# Output of a DFT surrogate for known or invented materials (not calculations)

Formula	Symmetry	Case	Theory	Remark	Result
Ga(NO₂)(NO₃)₄	I4̄	-	ML-r2SCAN meta-GGA	-	optical dielectric constant calculated with r2SCAN 2.44
Ir₂₀Ga₃B₆ (011̄8)	R3m	-	ML-r2SCAN meta-GGA	-	surface energy γ 2.34 J m⁻²
Sr2SiSe2S2	Ama2	-	ML-r2SCAN and r2SCAN+rVV10	-	total (electronic + ionic) dielectric constant 10.2
CaZn₃S₄	C2/m	absolute temperature 300 K	ML-r2SCAN meta-GGA	-	isotopically pure κ_ph 3.01 W/(m K)
KNiScO3	P213	neutral O vacancy, O-rich	ML-r2SCAN+U	-	ΔE_f 5.38 eV
ScNi/6H-SiC(0001̄) stack	-	-	ML-r2SCAN meta-GGA	-	interfacial energy σ 1.08 J m⁻²
lithium peroxide	Cmce	V_O	ML-DD-RSH-CAM	further charges may be stable	(+/0) donor level above the valence band 2.25 eV
Fm-3m Co2MnSn(110) on Pna21 CdP2(100)	-	-	ML-r2SCAN+rVV10 with HSE06 band edges	this method failed a lab check	Schottky barrier Φ_n 0.96 eV